Machine-learning estimates, not calculations

tetragonal Sr2Nb5O9(001)/cubic LuMg(100) interface / surrogate r2SCAN+rVV10 / work of separation W_sep 2.4 J/m2
sulvanite-type Cu3VSe4(100)/cubic ZnS(110) interface / surrogate r2SCAN+rVV10 / work of separation W_sep 0.6 J/m2